Values estimated by a neural network for possibly hypothetical materials (not first-principles results).

We ran ML-DFT-r2SCAN on the Rh(Bi) alloy at 400 K and found that its free energy of segregation to grain boundaries is -1.0 eV.